Throughout this document, values are a machine-learned model's estimates of what the named functional would produce, not calculations or measurements. Some random noise has been added.

The table lists the ML-estimated hybrid DFT (HSE06) binding energy (neutral defects, energy cost of separating the pair) for La on Cu's site next to Ta on Cu's site in Cu2O (Pn-3m) as about 1.3 eV.
What does ML-estimated hybrid DFT (HSE06) give for the complex binding energy for neutral pair from neutral constituents (energy cost of separating the pair) of a complex of a vacant zinc site and a magnesium atom occupying a zinc lattice site (VZn–MgZn) in B4 ZnO? about 0.5 eV.
Applied to substitutional F on the S site with an extra Al atom on the monolayer as its nearest neighbour in monolayer WS2, ML-estimated hybrid DFT (HSE06) gives the binding energy (neutral pair relative to its separate neutral parts, positive if bound) as 1.19 eV.
Modelling a defect pair of a Cr interstitial defect and a Mn interstitial defect in CuAu-type In0.5Ga0.5As (an ordered alloy) with ML-estimated hybrid DFT (HSE06), one finds that the binding energy (positive if they attract) (between neutral defects) is 3.0 eV.
Note that the ML-estimated hybrid DFT (HSE06) binding energy (positive if they attract) (between neutral defects) for the complex formed by cobalt on the silicon site and hydrogen on the carbon site (Co_Si–H_C) in 3C-silicon carbide is 2.34 eV.
Result for Au on In's site next to interstitial Nb in InGaZnO4 (P2/m, an ordered alloy), ML-estimated hybrid DFT (HSE06) level, complex binding energy (neutral pair from neutral constituents, energy released on pairing): 4.6 eV.
In this work, the E_bind (neutral pair from neutral constituents, positive if bound) for Ga on Ti's site next to interstitial Li in rutile TiO2 (P42/mnm) at the ML-estimated hybrid DFT (HSE06) level is about 3.1 eV.
We report the ML-estimated hybrid DFT (HSE06) complex binding energy (positive = bound) for neutral pair from neutral constituents for a phosphorus-site vacancy adjacent to iron replacing indium (VP–FeIn) in zinc-blende indium(III) phosphide (F-43m) as about -0.09 eV.
Entry for the complex formed by the Co interstitial and the Mn interstitial in ceria (CeO$_2$) (Fm-3m, cubic): ML-estimated hybrid DFT (HSE06) E$_b$ for neutral pair from neutral constituents (isolated defects minus complex) = 0.7 eV.
For reference, the ML-estimated hybrid DFT (HSE06) binding energy (positive if they attract) (between neutral defects) for the F_i-Zr_i complex in cubic boron arsenide is 1.8 eV.
The ML-estimated hybrid DFT (HSE06) value of the E_bind (positive if bound) for neutral defects for a defect pair of F at an interstitial site and an As-on-O substitution in quartz (SiO2) (P3221) is about 2.6 eV.
Evaluating the binding energy (positive if they attract) (between neutral defects) for a pair made of an oxygen-site vacancy and substitutional strontium on the gallium site in monoclinic Ga₂O₃ with ML-estimated hybrid DFT (HSE06) gives about 3.8 eV.
With exchange and correlation described by ML-estimated hybrid DFT (HSE06), the pair binding energy (neutral pair from neutral constituents, isolated defects minus complex) for a pair made of Be on the La site and the O vacancy in rhombohedral perovskite LAO is 4.1 eV.
For the binding energy for neutral defects (isolated defects minus complex) for the vacancy–Zr complex (VZn–ZrZn) in zincblende ZnS, the ML-estimated hybrid DFT (HSE06) value is about 4.5 eV.
